# Learned estimates of DFT results for possibly hypothetical materials (not simulated directly)

Calculations on Pr4HfSiO10 (P1) with ML-r²SCAN yield a C44 of 57 GPa.

With ML-r2SCAN+rVV10, we obtain for HfTeO4 (No. 12) a C44 of 48 GPa.